compound & functional & remark & estimated Tauc gap [eV] \\
\hline
non-crystalline Ge–Si–Te (23 at.% Ge, 10 at.% Si and 67 at.% Te) & ML-r2SCAN with HSE06's shift & a learned potential made the glass; this method failed a lab check & 0.64 \\